crystal & symmetry & case & method & remark & result \\
\hline
stack of two CoS$_{2}$Cl monolayers & - & - & ML-r2SCAN+rVV10 & this method failed a lab check & W$_{sep}$ 0.383 J/m2 \\
La & #194 & dilute-limit Bi incorporation & ML-DFT-r2SCAN & - & ΔH$_{sol}$ (elemental solute reference) -2.14 eV \\
amorphous Ta38Ti25W20Fe17 oxide & - & - & ML-r2SCAN+rVV10 & a learned potential made the glass & E-modulus 76 GPa \\
SmIrAl & #189 & (11-21) facet & ML-DFT-r2SCAN & - & fluorine adsorption energy calculated with the r²SCAN functional -2.49 eV \\